Machine-learning estimates, not calculations

[ML-predicted r2SCAN+rVV10] tetragonal TmOI (001)/orthorhombic AlInN2 (110) [wurtzite (10-10)]: ideal work of separation (W_sep) = 0.41 J/m²